# Approximate values from a learned model (not first-principles results)

Formula  Space group  Functional  Lowest plasmon [eV]
monoclinic C6 In1 Y2 Zr3  C2/m, No. 12  ML-DFT (r2SCAN)  16.2
tetragonal Mo1 O4 Sr2  I4/mmm, No. 139  ML-DFT (r2SCAN)  2.1
orthorhombic Au4 Ge4 Sc2 Zr1  Immm, No. 71  ML-DFT (r2SCAN)  15.0
trigonal Au1 Pt3 Zn2  P-3m1, No. 164  ML-DFT (r2SCAN)  20.0